1. orthorhombic AuGaSe (space group Pccn): ML-r2SCAN and r2SCAN+rVV10 ε_∞ 14.2
2. triclinic Mn8Ga7WO16 (space group P1): ML-HSE06 estimated VBM–CBM gap 0.87 eV
3. NbBO4 (110) [I41/amd] on top of HfO2 (10-1) [P21/c]: ML-r2SCAN+rVV10 (remark: this method failed a lab check) W_sep 1.49 J m⁻²
4. a-Al2Ba2O5/GaSb: ML-r2SCAN with hybrid band edges (remark: a learned potential made the glass; this method failed a lab check) CBO (Al2Ba2O5 − GaSb) 2.18 eV
5. W2B on GaN(000-1): ML-r2SCAN with HSE06 band edges (remark: this method failed a lab check) barrier height Φ_Bn 0.41 eV
6. rhombohedral HfHTeCl(0001) surface (space group R3m): ML-r2SCAN+rVV10 surface energy 0.15 J m⁻²
7. melt-quenched amorphous Hf0.57Ge0.43O2: ML-r2SCAN (remark: a learned potential made the glass) static relative permittivity ε_r 13.3
8. a-Ga0.8Nb0.2O1.7/4H-SiC: ML-r2SCAN with hybrid band edges (remark: a learned potential made the glass; this method failed a lab check) CBO (Ga0.8Nb0.2O1.7 − 4H-SiC) -0.25 eV